Calculated results with some random noise added

α-Al2O3 (space group R-3c), complex of a single Al vacancy and the Cl_O substitutional defect at nearest-neighbour separation by approximate HSE06 (remark: Cl_O–v_Al can rearrange into a lower defect; v_Al can rearrange into a lower defect) -> complex binding energy, Cl_O(+1) + v_Al(-2) → Cl_O–v_Al(-1) 3.1 eV